* tetragonal La5AlSi2 in No. 140: ML-r2SCAN meta-GGA plasma frequency 1.83 eV
* trigonal V2CaBiO6 in No. 164: ML-r2SCAN meta-GGA plasma frequency 2.04 eV